compound, theory, smallest cross-interface atomic separation [angstrom]
Pna21 CdP2(100) on Pnma YFeO3(100), ML-r2SCAN+rVV10, 2.2
cubic TaN(100)/Sc2O3(100) interface, ML-r2SCAN+rVV10, 2.0
GeS(001)/V3Sn(100) interface, ML-r2SCAN+rVV10, 2.3
R-3m PdCoO2(0001) on R-3m Ba2NF(0001), ML-r2SCAN+rVV10, 2.0
GaP(110)/KSmS2(0001) interface, ML-r2SCAN+rVV10, 3.3
R-3m SnSb2Te4(0001) on Fm-3m Cu(111), ML-r2SCAN+rVV10, 2.6
NbAs(103)/hexagonal MoTe2(0001) interface, ML-r2SCAN+rVV10, 3.3
β-Co(110)/BaAl2O4(0001) interface, ML-r2SCAN+rVV10, 2.0
KTbS2(10-11)/CdP2(100) interface, ML-r2SCAN+rVV10, 2.6
Im-3m Li(110) on R-3m TlSbTe2(0001), ML-r2SCAN+rVV10, 2.6
"InP(110)/Cu(111) interface, coincidence cell 3", ML-r2SCAN+rVV10, 2.2
Ga2AsP(112) [zincblende (110)]/Sc2O2S(0001) interface, ML-r2SCAN+rVV10, 2.0